Estimated by a model fitted to DFT

## wurtzite ZnO in #186, defect pair of a manganese dopant on a zinc site and a nickel interstitial defect
ML-predicted DFT-HSE06 results
binding energy E$_b$ (energy released on pairing) for Fermi level at the conduction band minimum: 0.43 eV

## zinc blende ZnS in #216, defect pair of a nickel dopant on a zinc site and a missing sulfur atom
ML-predicted DFT-HSE06 results
binding energy E$_b$ (energy released on pairing) for ($\mathrm{Ni_{Zn}}$–$\mathrm{v_{S}}$)$^{0}$ from $\mathrm{Ni_{Zn}}^{0}$ + $\mathrm{v_{S}}^{0}$: 0.9 eV

## zinc blende GaP, defect pair of a beryllium dopant on a gallium site and a manganese interstitial defect
surrogate DFT-HSE06 results
binding energy E$_b$ (energy released on pairing) for ($\mathrm{Be_{Ga}}$–$\mathrm{Mn_{i}}$)$^{-1}$ from $\mathrm{Be_{Ga}}^{-1}$ + $\mathrm{Mn_{i}}^{0}$: 0.31 eV

## monoclinic ZrHfO$_4$ in #7, defect pair of a zinc dopant on a zirconium site and an iron interstitial defect, ordered alloy structure
ML-predicted DFT-HSE06 results
binding energy E$_b$ (energy released on pairing) for neutral pair from neutral constituents: 5.55 eV

## o-HfO$_2$ in #29, defect pair of a tantalum dopant on a hafnium site and a lithium interstitial defect
ML-DFT-HSE06 results
binding energy E$_b$ (energy released on pairing) for ($\mathrm{Ta_{Hf}}$–$\mathrm{Li_{i}}$)$^{-5}$ from $\mathrm{Ta_{Hf}}^{-4}$ + $\mathrm{Li_{i}}^{-1}$: 0.74 eV

## diamond-cubic Ge in Fd-3m, interstitial Li next to interstitial O
ML-DFT-HSE06 results
binding energy E$_b$ (energy released on pairing) for Fermi level in the middle of the gap: 0.38 eV

## monoclinic ZrO$_2$ in #14, defect pair of a tantalum dopant on a zirconium site and a manganese interstitial defect
ML-predicted DFT-HSE06 results
binding energy E$_b$ (energy released on pairing) for ($\mathrm{Ta_{Zr}}$–$\mathrm{Mn_{i}}$)$^{-1}$ from $\mathrm{Ta_{Zr}}^{0}$ + $\mathrm{Mn_{i}}^{-1}$: 0.35 eV

## cubic Y$_2$O$_3$ in #206, defect pair of an aluminum dopant on an yttrium site and a potassium dopant on an yttrium site
ML-DFT-HSE06 results
binding energy E$_b$ (energy released on pairing) for ($\mathrm{Al_{Y}}$–$\mathrm{K_{Y}}$)$^{-2}$ from $\mathrm{Al_{Y}}^{0}$ + $\mathrm{K_{Y}}^{-2}$: 0.61 eV

## bixbyite In$_2$O$_3$ in #206, defect pair of a chlorine dopant on an oxygen site and a magnesium dopant on an indium site
ML-predicted DFT-HSE06 results
binding energy E$_b$ (energy released on pairing) for ($\mathrm{Cl_{O}}$–$\mathrm{Mg_{In}}$)$^{+1}$ from $\mathrm{Cl_{O}}^{+1}$ + $\mathrm{Mg_{In}}^{0}$: 0.42 eV

## wurtzite GaN in #186, defect pair of a missing gallium atom and interstitial nitrogen
estimated DFT-HSE06 results
binding energy E$_b$ (energy released on pairing) for neutral pair from neutral constituents: 4.8 eV

## wurtzite AlN, defect pair of a manganese dopant on an aluminum site and a strontium dopant on an aluminum site
ML-DFT-HSE06 results
binding energy E$_b$ (energy released on pairing) for Fermi level at the valence band maximum: -0.31 eV

## zircon-type HfSiO$_4$, defect pair of a boron dopant on a silicon site and a gallium dopant on a silicon site
surrogate DFT-HSE06 results
binding energy E$_b$ (energy released on pairing) for ($\mathrm{B_{Si}}$–$\mathrm{Ga_{Si}}$)$^{+1}$ from $\mathrm{B_{Si}}^{+1}$ + $\mathrm{Ga_{Si}}^{0}$: 0.84 eV

## monoclinic ZnGaInO$_4$ in #10, defect pair of a strontium dopant on a gallium site and a tungsten dopant on an indium site, ordered alloy structure
estimated DFT-HSE06 results
binding energy E$_b$ (energy released on pairing) for neutral pair from neutral constituents: 2.66 eV

## rhombohedral perovskite AlLaO$_3$, defect pair of a sulfur dopant on an oxygen site and a strontium dopant on a lanthanum site
ML-predicted DFT-HSE06 results
binding energy E$_b$ (energy released on pairing) for ($\mathrm{S_{O}}$–$\mathrm{Sr_{La}}$)$^{+5}$ from $\mathrm{S_{O}}^{+6}$ + $\mathrm{Sr_{La}}^{-1}$: 1.07 eV

## β-Ga$_2$O$_3$, defect pair of a lithium dopant on a gallium site and a scandium dopant on a gallium site
ML-estimated DFT-HSE06 results
binding energy E$_b$ (energy released on pairing) for neutral pair from neutral constituents: 0.18 eV

## 4H-SiC in P63mc, Ga on Si's site next to interstitial Cu
ML-estimated DFT-HSE06 results
binding energy E$_b$ (energy released on pairing) for Fermi level at the conduction band minimum: -0.13 eV

## diamond cubic Si in Fd-3m, Ga on Si's site next to Pd on Si's site
ML-predicted DFT-HSE06 results
binding energy E$_b$ (energy released on pairing) for neutral pair from neutral constituents: 1.16 eV

## α-Al2O3 in R-3c, Nb on Al's site next to Zn on Al's site
ML-DFT-HSE06 results
binding energy E$_b$ (energy released on pairing) for ($\mathrm{Nb_{Al}}$–$\mathrm{Zn_{Al}}$)$^{-1}$ from $\mathrm{Nb_{Al}}^{0}$ + $\mathrm{Zn_{Al}}^{-1}$: 0.12 eV

## beta-Si$_3$N$_4$ in #176, defect pair of a selenium dopant on a nitrogen site and interstitial silicon
ML-estimated DFT-HSE06 results
binding energy E$_b$ (energy released on pairing) for ($\mathrm{Se_{N}}$–$\mathrm{Si_{i}}$)$^{-3}$ from $\mathrm{Se_{N}}^{-1}$ + $\mathrm{Si_{i}}^{-2}$: 0.42 eV

## alpha-quartz GeO$_2$, defect pair of a beryllium dopant on a germanium site and a potassium interstitial defect
ML-DFT-HSE06 results
binding energy E$_b$ (energy released on pairing) for ($\mathrm{Be_{Ge}}$–$\mathrm{K_{i}}$)$^{+1}$ from $\mathrm{Be_{Ge}}^{0}$ + $\mathrm{K_{i}}^{+1}$: 1.09 eV

## cubic BN in #216, defect pair of a carbon dopant on a boron site and a titanium dopant on a boron site
ML-DFT-HSE06 results
binding energy E$_b$ (energy released on pairing) for ($\mathrm{C_{B}}$–$\mathrm{Ti_{B}}$)$^{+2}$ from $\mathrm{C_{B}}^{+1}$ + $\mathrm{Ti_{B}}^{+1}$: -0.54 eV

## tetragonal TiSrO$_3$ in #140, defect pair of a tin dopant on a titanium site and a sodium interstitial defect
ML-DFT-HSE06 results
binding energy E$_b$ (energy released on pairing) for Fermi level at the host's own trapped hole's level: -0.12 eV

## rutile (TiO$_2$), defect pair of a silicon dopant on a titanium site and a tin dopant on a titanium site
surrogate DFT-HSE06 results
binding energy E$_b$ (energy released on pairing) for ($\mathrm{Si_{Ti}}$–$\mathrm{Sn_{Ti}}$)$^{+1}$ from $\mathrm{Si_{Ti}}^{+1}$ + $\mathrm{Sn_{Ti}}^{0}$: -0.01 eV

## α-quartz SiO2 in P3221, Hf on Si's site next to Se on O's site
ML-estimated DFT-HSE06 results
binding energy E$_b$ (energy released on pairing) for ($\mathrm{Hf_{Si}}$–$\mathrm{Se_{O}}$)$^{+3}$ from $\mathrm{Hf_{Si}}^{0}$ + $\mathrm{Se_{O}}^{+2}$ + h⁺: 2.22 eV

## B1 MgO, defect pair of a sodium dopant on a magnesium site and a phosphorus dopant on an oxygen site
ML-DFT-HSE06 results
binding energy E$_b$ (energy released on pairing) for neutral pair from neutral constituents: 2.62 eV

## tetragonal rutile SnO$_2$, defect pair of a beryllium dopant on a tin site and a calcium dopant on a tin site
ML-predicted DFT-HSE06 results
binding energy E$_b$ (energy released on pairing) for ($\mathrm{Be_{Sn}}$–$\mathrm{Ca_{Sn}}$)$^{-2}$ from $\mathrm{Be_{Sn}}^{-1}$ + $\mathrm{Ca_{Sn}}^{-1}$: 1.12 eV

## zinc blende SiGe, defect pair of a magnesium dopant on a silicon site and an antimony dopant on a germanium site, ordered alloy structure
ML-DFT-HSE06 results
binding energy E$_b$ (energy released on pairing) for Fermi level at the valence band maximum: 0.6 eV

## zinc-blende CdTe in F-43m, Si on Cd's site next to interstitial vanadium (V, which isn't a vacancy)
ML-predicted DFT-HSE06 results
binding energy E$_b$ (energy released on pairing) for neutral pair from neutral constituents: 0.65 eV

## sinoite (Si$_2$N$_2$O), defect pair of a phosphorus dopant on an oxygen site and a chromium interstitial defect
estimated DFT-HSE06 results
binding energy E$_b$ (energy released on pairing) for ($\mathrm{P_{O}}$–$\mathrm{Cr_{i}}$)$^{+1}$ from $\mathrm{P_{O}}^{0}$ + $\mathrm{Cr_{i}}^{+1}$: 1.67 eV

## 2H-WS$_2$, defect pair of a chlorine dopant on a sulfur site and a titanium dopant on a tungsten site
ML-estimated DFT-HSE06 results
binding energy E$_b$ (energy released on pairing) for ($\mathrm{Cl_{S}}$–$\mathrm{Ti_{W}}$)$^{0}$ from $\mathrm{Cl_{S}}^{+1}$ + $\mathrm{Ti_{W}}^{-1}$: 1.08 eV

## 2H-WSe$_2$, defect pair of a bromine dopant on a selenium site and a rhenium dopant on a tungsten site
estimated DFT-HSE06 results
binding energy E$_b$ (energy released on pairing) for Fermi level at the valence band maximum: -0.56 eV

## ZB GaAs, defect pair of a hydrogen interstitial defect and a potassium interstitial defect
ML-estimated DFT-HSE06 results
binding energy E$_b$ (energy released on pairing) for ($\mathrm{H_{i}}$–$\mathrm{K_{i}}$)$^{+2}$ from $\mathrm{H_{i}}^{+1}$ + $\mathrm{K_{i}}^{+1}$: -0.13 eV